Estimates for ideal, clean interfaces

With surrogate r2SCAN+rVV10, we obtain for P4/mmm CoPt(001) on P-6m2 NbN(10-11) an interfacial work of separation of 4.08 J/m2.